Surrogate-model predictions for real and hypothetical materials:

At the ML-hybrid DFT (HSE06) level, dibismuth tritelluride (space group P1) (remark: without LO-TO splitting) shows a top optical phonon of 145 cm⁻¹. At the ML-r2SCAN+rVV10 level, amorphous Ga60Si40 oxynitride with 24% N (remark: a learned potential made the glass) shows a density of 4.02 g/cm³. According to ML-DFT (r2SCAN), the (100) facet of Fe1 La1 P2 (space group P4/nmm) has an adsorption energy of CO by r2SCAN of -1.58 eV. According to ML-DFT (r2SCAN), the (041) facet of O5 P1 Sc1 (space group Cmmm) has an ionization potential of 7.53 eV.